Surrogate-model predictions

Within surrogate r²SCAN+rVV10, Fm-3m Ir$_2$P(100)/P-31m BaSb$_2$O$_6$(10-12) (remark: this method failed a lab check: work of separation) is found to have an ideal work of separation (W$_{sep}$) of 1.71 J/m^2.
Cmcm HfSi2(021) on P63/mmc LaSeF(0001) was studied in surrogate r²SCAN+rVV10 (remark: this method failed a lab check: work of separation), where its ideal work of separation (W$_{sep}$) equals 0.68 J/m^2.
Fm-3m Ca(100)/Fm-3m Co$_2$MnGa(100) was studied in surrogate r²SCAN+rVV10, where its ideal work of separation (W$_{sep}$) equals 2.59 J/m^2.
Within surrogate r²SCAN+rVV10, Al3Sc(111) on Na2O(111) (antifluorite structure) (remark: this method failed a lab check: a work of adhesion's change between two substrates) is found to have a separation work of 0.45 J/m^2.
Pm-3m ZrRu(110)/P6$_3$/mmc Nb$_2$AlC(10-10) was studied in surrogate r²SCAN+rVV10, where its ideal work of separation (W$_{sep}$) equals 3.34 J/m^2.
Within surrogate r²SCAN+rVV10, Ag(001) on MgWO4(−111) (wolframite structure) (remark: this method failed a lab check: a work of adhesion's change between two substrates) is found to have a separation work of 0.58 J/m^2.
Fm-3m K2PtCl6(100) on I4/mmm Ba2ZrS4(001) was studied in surrogate r²SCAN+rVV10, where its ideal work of separation (W$_{sep}$) equals 0.31 J/m^2.
I4/mmm In(001) on R-3 La4Ti3O12(01-12) was studied in surrogate r²SCAN+rVV10 (remark: this method failed a lab check: work of separation), where its ideal work of separation (W$_{sep}$) equals 0.74 J/m^2.